Estimated by a model fitted to DFT

At the surrogate r2SCAN+rVV10 level, iron(110) on top of nickel monosilicide (111) (remark: this method has passed no lab check, and failed one on pairs that react) shows a work of separation of 4.07 J/m².
According to surrogate r2SCAN+rVV10, Fm-3m Pd(110) on P-4m2 HgCdTe2(112) [zincblende (110)] (remark: this method failed a lab check: work of separation) has a work of separation of 2.35 J/m².